Output of a DFT surrogate for known or invented materials (not calculations).

Within ML-HSE06, WSb<sub>2</sub>O<sub>6</sub> (Fmm2) is found to have an estimated band gap E<sub>g</sub> of 2.88 eV.
C<sub>6</sub>H<sub>2</sub>O<sub>2</sub>F<sub>4</sub> (P2<sub>1</sub>/c) was studied in ML-HSE06, where its estimated band gap E<sub>g</sub> equals 4.22 eV.
NaCrBaSe<sub>3</sub> (P2<sub>1</sub>/m) was studied in ML-HSE06, where its estimated band gap E<sub>g</sub> equals 1.41 eV.
Within ML-HSE06, Pt5C2N4 (Cm) is found to have an estimated band gap E<sub>g</sub> of 0.00 eV.
Within ML-DD-r²SCANH with spin-orbit coupling, MgTiO<sub>3</sub> (R-3c) is found to have an estimated band gap E<sub>g</sub> of 4.88 eV.
Within ML-HSE06, Sb<sub>9</sub>O<sub>21</sub>(VO<sub>4</sub>) (C2) is found to have an estimated band gap E<sub>g</sub> of 2.82 eV.
RaY2O4 (Pbcn, No. 60) was studied in ML-HSE06, where its estimated band gap E<sub>g</sub> equals 4.89 eV.
Within ML-HSE06, Mn<sub>2</sub>Fe<sub>4</sub>SiIr<sub>2</sub> (P4/mbm) is found to have an estimated band gap E<sub>g</sub> of 0.00 eV.
BaSr4ZnGe2S10 (C2) was studied in ML-HSE06, where its estimated band gap E<sub>g</sub> equals 3.45 eV.
Within ML-HSE06, NaMg<sub>4</sub>CoF<sub>12</sub> (P2<sub>1</sub>2<sub>1</sub>2) is found to have an estimated band gap E<sub>g</sub> of 4.10 eV.
Within ML-GW (G₀W₀@r²SCAN), RbGa3Sb4HAu4 (P1) is found to have an estimated band gap E<sub>g</sub> of 0.60 eV.
Cs<sub>2</sub>AgTe<sub>3</sub>S<sub>8</sub> (Cm) was studied in ML-HSE06, where its estimated band gap E<sub>g</sub> equals 0.31 eV.
Within ML-HSE06, Zn<sub>9</sub>Be<sub>2</sub>Co<sub>2</sub>As<sub>2</sub>Te<sub>10</sub> (P-4m2) is found to have an estimated band gap E<sub>g</sub> of 1.67 eV.
Within ML-HSE06, MgZnSe2 (Cm) is found to have an estimated band gap E<sub>g</sub> of 2.94 eV.
Within ML-HSE06, KBa7Dy2Zr7Cl49 (P3m1) (remark: 4f levels left out) is found to have an estimated band gap E<sub>g</sub> of 4.58 eV.
Sb(HF<sub>2</sub>)F<sub>4</sub> (C2/m) was studied in ML-HSE06, where its estimated band gap E<sub>g</sub> equals 7.16 eV.